About these data: all values are estimated by a machine-learned model of the named method and are neither calculated nor measured. Some random noise has been added.

In the case of Bi(0001) on fluorite-type CoSi2(111) with 5.7 atoms of B per square nanometre where the two meet (remark: not checked against measurements), the relaxed work of separation from estimated r2SCAN is about 0.61 J/m².
For an extra C atom between lattice sites at the interface of Si(111) with an overlayer of ScRu (remark: an idealized interface), the interface segregation energy at the estimated r2SCAN level of theory is about -2.5 eV.
For reference, the estimated HSE06 neutral-pair binding energy (positive when the pair is more stable than its separate neutral parts) for one P atom in place of a host Mo atom with Hf occupying one Te site as its nearest neighbour in monolayer MoTe2 is 3.17 eV.
We report the estimated r2SCAN interfacial dopant segregation energy for the Zn/SiGe(110) heterointerface hosting Nb at an interstitial site (remark: an idealized interface) as -2.33 eV.
The binding energy (separated minus paired, all defects neutral) that estimated HSE06 assigns to a substitutional Ca atom as a nearest neighbour of substitutional H in germanium is 2.34 eV.
For the Ge_Si substitutional defect at the junction of Pb and Si(110) (remark: an idealized interface), estimated r2SCAN gives the segregation energy (best interface site versus semiconductor bulk, negative values favour pile-up) as about -0.3 eV.
System: a pair of adjacent defects in Si (Fd-3m) comprising the N interstitial and the Fe-on-Si substitution; functional: estimated HSE06; binding energy (neutral pair relative to its separate neutral parts, positive if bound): 1.4 eV.
